However they are worded, all statements below give machine-learned estimates of the named method's results, not calculations or measurements. Some random noise has been added.

As for a vacancy whose nearest neighbours include two Sn and two Si in germanium, the total binding energy (energy released on assembling the neutral cluster from isolated neutral defects) with ML-HSE06 comes out at 1.10 eV.
If ML-HSE06 is used for Ni on the Si sublattice next to an extra Sc atom between lattice sites in SiGe, ordered as zinc blende (the real alloy is random), the resulting association energy (energy released on pairing, with all species neutral) is 2.1 eV.
For silicon containing an interstitial Pt atom and Sb on the Si sublattice as nearest neighbours, the ML-HSE06 defect binding energy (pair and separate parts all uncharged, positive means bound) is 0.64 eV.
The ML-HSE06 result for the defect-defect binding energy of SiGe (F-43m) containing an extra Pt atom between lattice sites and an interstitial F atom as nearest neighbours (remark: all defects neutral) is 0.87 eV.
In ML-HSE06, the pairwise binding energy associated with a defect pair in silicon with an extra Ru atom between lattice sites next to a single Au atom replacing Si (remark: all defects neutral) is 1.2 eV.
For the neutral-state binding energy for vanadium substituting for Ge next to an extra N atom between lattice sites in germanium, the ML-HSE06 value is 2.58 eV.
Our ML-HSE06 estimate of the trap binding energy (last interstitial only, all species neutral, positive if trapped) for an interstitial Na atom bound to a complex of one vacancy and three C on adjoining lattice sites in Ge (Fd-3m) is about 3.78 eV.
